Calculated results with some random noise added

formula & case & method & complex binding energy (positive = bound) for neutral pair from neutral constituents [eV] \\
\hline
indium phosphide (InP) & Si_In-Mg_In complex & approximate DFT-HSE06 & 1.92 \\